Estimates for ideal, clean interfaces

## InTe (100) grown on Pt (100)
ML-estimated r²SCAN+rVV10 results
ideal work of separation: 2.45 J m⁻²

## HfS2 (0001) grown on InS (101)
ML-estimated r²SCAN+rVV10 results
ideal work of separation: 0.44 J m⁻²

## Fm-3m YH2(111) on P42/mnm MgF2(110)
ML-estimated r²SCAN+rVV10 results
remark: this method failed a lab check: work of separation
ideal work of separation: 0.64 J m⁻²

## V3Sb (110) grown on LaCd (111)
ML-estimated r²SCAN+rVV10 results
ideal work of separation: 2.98 J m⁻²